Output of a DFT surrogate.

When the (110) surface of CaAg4Ga (F-43m) is calculated with ML-r²SCAN+rVV10, the surface formation energy is 1.1 J/m². When the (21-30) surface plane of BaBe<sub>5</sub>As<sub>4</sub> (barium beryllium arsenide) (P6<sub>3</sub>mc, no. 186) is calculated with ML-DFT (r2SCAN), the surface formation energy is 0.5 J/m².